the CaZrO3/KTaO3 heterojunction, coherently strained to (001)-oriented La0.5Y0.5ScO3 was studied in an ML model of a dielectric-dependent hybrid + spin-orbit coupling (remark: this method failed a lab check), where its electron barrier from CaZrO3 into KTaO3 equals -2.10 eV.
A neutral missing Al atom (Va_Al) in orthorhombic AlV (space group Pmma) (Al-rich limit) was studied in ML-DFT (r2SCAN), where its E_form equals 2.55 eV.
Within ML-r2SCAN with HSE06 band edges, a missing O atom (v_O) in orthorhombic ClCs3O5 (space group Cmcm) (remark: further charges may be stable) is found to have a (0/+) level relative to the valence band maximum of 1.28 eV.
The (100) surface of Cd5TeSe4 (space group I-4m2) (from the bulk band edges) was studied in ML-hybrid DFT (HSE06), where its ionization potential equals 5.94 eV.
Within ML-DFT (r2SCAN), trigonal Pd2SbV2 (space group P312) is found to have a bulk modulus K of 130 GPa.
Within ML-DFT (r2SCAN), a-SiO2/a-HfO2 (oxide layer: 75% Sr + 25% La) (remark: a learned potential made the glass; this method failed a lab check; the HfO2 is largely crystalline) is found to have a threshold voltage shift of -1.059 V.
RbIF4 (space group C2/c) was studied in ML-DFT (r2SCAN) (remark: without LO-TO splitting), where its maximum zone-center phonon frequency (no LO-TO splitting) equals 523 cm-1.
Within ML-hybrid DFT (HSE06), a Mn-on-Ba substitution (Mn_Ba) in trigonal Ba3N8O6P6 (space group P-3) (remark: further charges may be stable) is found to have an acceptor ionization energy (-/0) of 4.54 eV.
Within ML-DFT (PBEsol), the orthorhombic Au5PtSr6 (201) surface (space group Cmmm) is found to have a vacuum work function of 2.65 eV.
Within ML-DFT (r2SCAN), monoclinic In3Sr2Zn (space group Cm) is found to have an unscreened plasma frequency of 3.35 eV.
the tetragonal CFeO2PtSr3 (112) surface (space group P4/nmm) was studied in ML-r2SCAN+rVV10, where its vacuum work function equals 2.29 eV.
Within ML-r2SCAN+rVV10, non-crystalline tin germanium zinc oxide (Ge/(Sn+Ge+Zn) = 0.14, Zn/(Sn+Ge+Zn) = 0.14) (remark: a learned potential made the glass) is found to have a mass per unit volume of 6.20 g/cm³.
Within ML-DFT (r2SCAN), a-SiO2/a-HfO2 (oxide layer: 75% Pa + 25% Nb) (remark: a learned potential made the glass; this method failed a lab check; the HfO2 is largely crystalline) is found to have a threshold voltage shift of -0.199 V.
Within ML-DFT (r2SCAN), double perovskite Ba2InO6Sb is found to have an electron effective mass m* of 0.207 m_e.
Within ML-hybrid DFT (HSE06), orthorhombic CsNaSe (space group Pnma) is found to have a high-frequency relative permittivity of 3.84.
Within ML-hybrid DFT (HSE06), the rhombohedral RbSe2Tb (10-14) surface (space group R-3m) (from the bulk band edges) (remark: 4f levels left out) is found to have an ionization potential of 5.01 eV.